| formula | space group | method | remark | result |
|---|---|---|---|---|
| amorphous BaO/Nb2O5/La2O3-doped HfO2 (15.1 mol% BaO, 3.8 mol% Nb2O5 and 3.8 mol% La2O3) | - | ML-r²SCAN with HSE06's shift | a learned potential made the glass; this method failed a lab check | predicted E_g (Tauc) 4.83 eV |
| R-3m Ba3As2O8(01-15) on F-43m ZnSe(110) | - | ML-r²SCAN+rVV10 with HSE06 band edges | - | valence band offset (Ba3As2O8 relative to ZnSe) -2.84 eV |
| RhPt7 | Fm-3m | ML-DFT (r2SCAN) | - | ω_p 7.35 eV |
| MgF2(101) with a Ti5Si4(001) overlayer | - | ML-r²SCAN+rVV10 with HSE06 band edges | this method failed a lab check | Φ_Bn 2.53 eV |